| formula | space group | method | estimated band gap [eV] |
|---|---|---|---|
| NH4Al(C2O4)2 | P21/c | ML-HSE06 | 5.1 |
| Ti3IrAuSe2 | P21212 | ML-HSE06 | 0.1 |
| lithium stannate | Cmc21 | ML-HSE06 | 4.2 |
| Zn2Cu8Hg3TeP6Se12 | Imm2 | ML-GW (G0W0@r2SCAN) | 0.7 |